CuYTe2 [#12], calculated at 300 K | ML-r2SCAN meta-GGA | lattice thermal conductivity (c) 1.99 W/(m K)
IrNi6Mo [#123] | ML-r2SCAN meta-GGA | net moment 0.136 μB/atom